ML estimates for materials that may not exist (not simulated directly):

Al0.875Ga0.125As0.0625Sb0.9375–In0.4375Ga0.5625As0.3125Sb0.6875 heterointerface, (001) orientation, at the in-plane lattice constant of GaSb by ML-HSE06 + spin-orbit coupling (remark: this method failed a lab check) => conduction band offset Ec(In0.4375Ga0.5625As0.3125Sb0.6875) − Ec(Al0.875Ga0.125As0.0625Sb0.9375) -0.87 eV